A machine-learned model estimated all of the following values to approximate the stated functional; they are not calculations or measurements. Some random noise has been added.

The surrogate HSE06 prediction for the binding energy Eb for neutral pair from neutral constituents (energy cost of separating the pair) of the Ti-Se pair (Ti_i–Se_As) in cubic BAs (F-43m) is 0.83 eV.
The table lists the surrogate HSE06 binding energy (positive if they attract) (between neutral defects) for substitutional germanium next to aluminum in an interstitial position in C (Fd-3m) as 0.0 eV.
What does surrogate HSE06 give for the E_bind (neutral defects, positive if bound) of a nearest-neighbor Hfᵢ–Niᵢ pair in rutile GeO₂? -0.5 eV.
Entry for substitutional carbon on the oxygen site adjacent to substitutional silicon on the hafnium site in monoclinic hafnium(IV) oxide: surrogate HSE06 pairing energy (positive means attraction) for neutral defects = 1.6 eV.
Surrogate HSE06 puts the binding energy of the complex for neutral defects (positive = bound) for a Br-on-O substitution complexed with a W-on-La substitution in A-lanthana at 0.61 eV.
As for a Te–Br defect pair (Te(O)–Br(O)) in monoclinic HfZrO4 (Pc, No. 7, atomically ordered alloy), the complex binding energy (> 0 is attractive) for neutral pair from neutral constituents with surrogate HSE06 comes out at 0.4 eV.
